However they are worded, all statements below give machine-learned estimates of the named method's results, not calculations or measurements. Some random noise has been added.

Estimated complex binding energy (neutral defects, isolated defects minus complex) for interstitial Li next to interstitial Zr in ZnTe (F-43m) (ML-predicted HSE06): about 0.30 eV.
Result for the N4V complex in diamond cubic Si (No. 227) with interstitial Sc attached, ML-predicted HSE06 level, incremental binding energy (separate cluster and interstitial minus the combined complex, all neutral): about 1.69 eV.
For the Al–F complex (Al_i–F_Si) in elemental silicon, the pairing energy for neutral defects (isolated defects minus complex) at the ML-predicted HSE06 level of theory is about 3.9 eV.
For the impurity-modified work of separation of Ag (111) in contact with rutile-structured GeO2 (101) across an interface containing C at 13.0 atoms per nm² (remark: this method failed a lab check: a work of adhesion's change between two substrates), ML-predicted r²SCAN+rVV10 yields 0.3 J/m².
We consider Ag (111) on rutile-structured GeO2 (101) with 9.7 atoms/nm² of C between them (remark: not checked against measurements), for which the ML-predicted r2SCAN film-substrate work of separation (including relaxation, with the impurity remaining on the surface where it is more stable) is about 0.6 J/m².
For a system consisting of the RuAl (110)-on-TaB (111) interface carrying a sheet density of 9.8e14 Cr atoms per cm² (remark: this method has passed no lab check, and failed one on pairs that react), the ML-predicted r²SCAN+rVV10 relaxed film-substrate work of separation is 4.6 J/m².
Turning to an interstitial Ag atom placed at the Mo-on-Si (111) interface (remark: an idealized interface), the ML-predicted r2SCAN solute segregation energy (energy with the dopant at its preferred interface site less that with it in the semiconductor) amounts to -1.84 eV.
The ML-predicted HSE06 functional places the incremental interstitial binding energy for a single Ru interstitial attached to a vacancy decorated with one Ge on adjacent substitutional sites in diamond cubic elemental silicon (remark: all defects neutral) at 4.54 eV.
This section concerns Cu (111) on N-terminated tungsten carbide-structured TaN (10-12) with Cr at an areal density of 13.6 nm^-2 between them (remark: this method has passed no lab check, and failed one on pairs that react), whose relaxed work of separation (impurity left on the energetically preferred surface) in ML-predicted r²SCAN+rVV10 is 3.9 J/m².
If ML-predicted HSE06 is used for the silicon–palladium complex (Si(As)–Pd(Ga)) in cubic GaAs, the resulting E_b for neutral pair from neutral constituents (positive means attraction) is 0.45 eV.
According to ML-predicted HSE06, the E_b (neutral pair from neutral constituents, > 0 is attractive) for vanadium on Si's site next to interstitial Nb in zinc-blende SiGe (F-43m, an ordered alloy) equals 1.7 eV.
If ML-predicted r²SCAN+rVV10 is used for CuZn (110)/Ni2Si (210) with a sheet density of 7.3e14 Si atoms per cm² between film and substrate (remark: this method has passed no lab check, and failed one on pairs that react), the resulting relaxed film-substrate work of separation is 2.4 J/m².
The ML-predicted r2SCAN value of the dopant segregation energy (best interface site relative to the semiconductor interior, negative if the interface is preferred) for a substitutional Sn atom at the junction of Ta2B and Si (110) (remark: an idealized interface) is -0.7 eV.
